Output of a DFT surrogate for real and hypothetical materials

- hexagonal gallium nitride (10-10) with a cubic barium selenide (100) overlayer: ML-r²SCAN+rVV10 (remark: this method failed a lab check) work of separation 0.79 J/m²
- F-43m InAs(110) on R-3m KNdTe2(10-11): ML-r²SCAN+rVV10 (remark: this method failed a lab check) work of separation 0.39 J/m²